- Ag2CaSiSe2S2 (Fmm2): ML-DFT (r2SCAN) shear modulus 16.6 GPa
- As8 Ca4 Cd1 Cu6 Zn1 (Cm, no. 8): ML-DFT (r2SCAN) shear modulus 31.1 GPa
- Sb1 Sc1 Zr2 (P4₂/mmc, no. 131): ML-DFT (r2SCAN) shear modulus 40.2 GPa
- Hg1 I2 Te2 Zr1 (P-3m1, no. 164): ML-r2SCAN+D4 shear modulus 9.6 GPa